Estimates for ideal, clean interfaces

ML-r2SCAN+rVV10 run on MoB(001)/hexagonal BN(0001) junction (remark: this method failed a lab check: work of separation) finished: separation work = 0.33 J/m^2
ML-r2SCAN+rVV10 run on Fd-3m LuRh2(100) on P63/mmc Zr(10-10) finished: separation work = 4.73 J/m^2
ML-r2SCAN+rVV10 run on Bi4Se3(0001)/ZnTiO3(0001) junction (remark: this method failed a lab check: work of separation) finished: separation work = 0.49 J/m^2
ML-r2SCAN+rVV10 run on P63/mmc Al5C3N(0001) on Pnnm CaBr2(010) finished: separation work = 0.23 J/m^2
ML-r2SCAN+rVV10 run on Ni3Sn4(001)/CoPt(001) junction finished: separation work = 3.33 J/m^2
ML-r2SCAN+rVV10 run on HfN(100)/YbIn(110) junction finished: separation work = 1.97 J/m^2
ML-r2SCAN+rVV10 run on Pb(001) deposited on YB-terminated YB2(11−21) (remark: this method has passed no lab check, and failed one on pairs that react) finished: ideal work of separation (W_sep) = 1.3 J/m^2
ML-r2SCAN+rVV10 run on FePt(001)/Cu(111) junction finished: separation work = 3.79 J/m^2
ML-r2SCAN+rVV10 run on P-62m Pd2Ge(11-21) on P63/mmc WSe2(0001) (remark: this method failed a lab check: work of separation) finished: separation work = 0.62 J/m^2
ML-r2SCAN+rVV10 run on HfTe3(001)/WC(10-10) junction finished: separation work = 0.64 J/m^2
ML-r2SCAN+rVV10 run on I-4 Ti3Ge(101) on Im-3m Fe(110) finished: separation work = 4.07 J/m^2
ML-r2SCAN+rVV10 run on NbP(101)/SnSe2(0001) junction (remark: this method failed a lab check: work of separation) finished: separation work = 1.97 J/m^2
ML-r2SCAN+rVV10 run on NbSb2(10-1)/TiSi(001) junction finished: separation work = 1.58 J/m^2
ML-r2SCAN+rVV10 run on P6/mmm HfB2(10-11) on Fm-3m Ir(110) finished: separation work = 5.06 J/m^2
ML-r2SCAN+rVV10 run on CaO(100)/Cs2P3(111) junction finished: separation work = 0.3 J/m^2
ML-r2SCAN+rVV10 run on Sn(100)/LaGa2(10-11) junction finished: separation work = 1.57 J/m^2
ML-r2SCAN+rVV10 run on TaSe3(10-1)/Hf2S(0001) junction finished: separation work = 3.13 J/m^2
ML-r2SCAN+rVV10 run on Zr(10-10)/AuSn4(010) junction finished: separation work = 2.75 J/m^2
ML-r2SCAN+rVV10 run on TmAu(100)/Ta(100) junction finished: separation work = 3.5 J/m^2
ML-r2SCAN+rVV10 run on Pt2Si(112)/Zr3Si(110) junction finished: separation work = 4.2 J/m^2
ML-r2SCAN+rVV10 run on NdCd(110)/RuO2(101) junction finished: separation work = 3.68 J/m^2
ML-r2SCAN+rVV10 run on Pd3S(001)/Sc3InN(100) junction finished: separation work = 3.36 J/m^2
ML-r2SCAN+rVV10 run on cubic La(100)/Mg4Nb2O9(0001) junction (remark: this method failed a lab check: work of separation) finished: separation work = 1.28 J/m^2
ML-r2SCAN+rVV10 run on ThNi2(10-10)/Sr2Ta2O7(010) junction (remark: this method failed a lab check: work of separation) finished: separation work = 1.6 J/m^2
ML-r2SCAN+rVV10 run on Tl(0001) deposited on WC-terminated W2C(110) (remark: this method has passed no lab check, and failed one on pairs that react) finished: ideal work of separation (W_sep) = 1.73 J/m^2
ML-r2SCAN+rVV10 run on Bi2OS2(001)/Sb2Se3(100) junction finished: separation work = 0.28 J/m^2
ML-r2SCAN+rVV10 run on Pd2Si(10-10)/WTe2(001) junction finished: separation work = 1.26 J/m^2
ML-r2SCAN+rVV10 run on Na(110) deposited on Bi2O3(−101) (remark: this method failed a lab check: a work of adhesion's change between two substrates) finished: ideal work of separation (W_sep) = 0.77 J/m^2
ML-r2SCAN+rVV10 run on GaAs(100)/BaMg2Sb2(0001) junction finished: separation work = 0.99 J/m^2
ML-r2SCAN+rVV10 run on Cu2GeTe3(010)/NaN3(11-20) junction (remark: this method failed a lab check: work of separation) finished: separation work = 0.34 J/m^2
ML-r2SCAN+rVV10 run on I4/m Nb5Se4(100) on P213 RuGe(100) (remark: this method failed a lab check: work of separation) finished: separation work = 1.21 J/m^2
ML-r2SCAN+rVV10 run on Y2BiO2(001)/ZnAs(010) junction (remark: this method failed a lab check: work of separation) finished: separation work = 2.06 J/m^2